crystalline Nb3ZrN4/amorphous ZrO2 stack
functional: ML-r2SCAN
remark: a learned potential made the glass; this method failed a lab check
metal gate effective work function: 3.6 eV

Lu3Tc/amorphous ZrO2 stack, with 7 O/nm² at the interface
functional: ML-r2SCAN
remark: a learned potential made the glass; this method failed a lab check
metal gate effective work function: 3.5 eV

BiBe/amorphous HfO2 stack, with 4.5 O/nm² at the interface
functional: ML-r2SCAN
remark: a learned potential made the glass; this method failed a lab check
metal gate effective work function: 4.0 eV

largely disordered MgSc on amorphous HfO2
functional: ML-r2SCAN
remark: a learned potential made the glass; this method failed a lab check
metal gate effective work function: 3.4 eV

WSr/amorphous ZrO2 stack
functional: ML-r2SCAN
remark: a learned potential made the glass; this method failed a lab check
metal gate effective work function: 3.6 eV

crystalline WZrN2/amorphous Al2O3 stack, with 2 O/nm² at the interface
functional: ML-r2SCAN
remark: a learned potential made the glass; this method failed a lab check
metal gate effective work function: 4.6 eV

crystalline MoAlC2/amorphous ZrO2 stack, with 2 O/nm² at the interface
functional: ML-r2SCAN
remark: a learned potential made the glass; this method failed a lab check
metal gate effective work function: 3.8 eV

crystalline Hf3NbC4/amorphous ZrO2 stack
functional: ML-r2SCAN
remark: a learned potential made the glass; this method failed a lab check
metal gate effective work function: 4.1 eV

Pt3Ni/amorphous HfO2 stack, with 7 O/nm² at the interface
functional: ML-r2SCAN
remark: a learned potential made the glass; this method failed a lab check
metal gate effective work function: 6.1 eV

crystalline Hf3TaC4 on amorphous ZrO2
functional: ML-r2SCAN
remark: a learned potential made the glass; this method failed a lab check
metal gate effective work function: 4.0 eV

Fe3Tc/amorphous SiO2 stack
functional: ML-r2SCAN
remark: a learned potential made the glass; this method failed a lab check
metal gate effective work function: 4.2 eV

crystalline Nb3W/amorphous HfO2 stack, with 4.5 O/nm² at the interface
functional: ML-r2SCAN
remark: a learned potential made the glass; this method failed a lab check
metal gate effective work function: 4.0 eV

Pt3Tl/amorphous HfO2 stack
functional: ML-r2SCAN
remark: a learned potential made the glass; this method failed a lab check
metal gate effective work function: 4.7 eV

crystalline MoV on amorphous Al2O3
functional: ML-r2SCAN
remark: a learned potential made the glass; this method failed a lab check
metal gate effective work function: 4.1 eV

Rh3Ag/amorphous ZrO2 stack
functional: ML-r2SCAN
remark: a learned potential made the glass; this method failed a lab check
metal gate effective work function: 4.4 eV

crystalline Pb3Ag/amorphous Al2O3 stack
functional: ML-r2SCAN
remark: a learned potential made the glass; this method failed a lab check
metal gate effective work function: 4.1 eV

crystalline NbAlN2/amorphous HfO2 stack
functional: ML-r2SCAN
remark: a learned potential made the glass; this method failed a lab check
metal gate effective work function: 3.9 eV

crystalline Ir3VN4/amorphous HfO2 stack
functional: ML-r2SCAN
remark: a learned potential made the glass; this method failed a lab check
metal gate effective work function: 4.5 eV

largely disordered MgRu/amorphous HfO2 stack, with 4.5 O/nm² at the interface
functional: ML-r2SCAN
remark: a learned potential made the glass; this method failed a lab check
metal gate effective work function: 3.9 eV

largely disordered TaY on amorphous ZrO2 with 2 O/nm² between them
functional: ML-r2SCAN
remark: a learned potential made the glass; this method failed a lab check
metal gate effective work function: 3.5 eV

crystalline Ni3Mg/amorphous ZrO2 stack, with 7 O/nm² at the interface
functional: ML-r2SCAN
remark: a learned potential made the glass; this method failed a lab check
metal gate effective work function: 4.6 eV

Cu3Hf/amorphous Al2O3 stack
functional: ML-r2SCAN
remark: a learned potential made the glass; this method failed a lab check
metal gate effective work function: 3.9 eV

crystalline ZrTiN2 on amorphous HfSiO4 with 2 O/nm² between them
functional: ML-r2SCAN
remark: a learned potential made the glass; this method failed a lab check
metal gate effective work function: 4.5 eV

Cr3Sb on amorphous HfO2
functional: ML-r2SCAN
remark: a learned potential made the glass; this method failed a lab check
metal gate effective work function: 4.1 eV

NTc/amorphous Al2O3 stack, with 2 O/nm² at the interface
functional: ML-r2SCAN
remark: a learned potential made the glass; this method failed a lab check
metal gate effective work function: 4.7 eV

Ti3Y/amorphous SiO2 stack
functional: ML-r2SCAN
remark: a learned potential made the glass; this method failed a lab check
metal gate effective work function: 3.3 eV

HfOs/amorphous HfO2 stack
functional: ML-r2SCAN
remark: a learned potential made the glass; this method failed a lab check
metal gate effective work function: 3.7 eV

Bi3Co/amorphous Al2O3 stack
functional: ML-r2SCAN
remark: a learned potential made the glass; this method failed a lab check
metal gate effective work function: 4.3 eV

largely disordered Zr on amorphous Al2O3 with 7 O/nm² between them
functional: ML-r2SCAN
remark: a learned potential made the glass; this method failed a lab check
metal gate effective work function: 3.5 eV

largely disordered AlY on amorphous Al2O3
functional: ML-r2SCAN
remark: a learned potential made the glass; this method failed a lab check
metal gate effective work function: 3.3 eV

crystalline MnTi/amorphous Al2O3 stack, with 2 O/nm² at the interface
functional: ML-r2SCAN
remark: a learned potential made the glass; this method failed a lab check
metal gate effective work function: 3.8 eV

largely disordered La3Ru/amorphous Al2O3 stack, with 2 O/nm² at the interface
functional: ML-r2SCAN
remark: a learned potential made the glass; this method failed a lab check
metal gate effective work function: 3.1 eV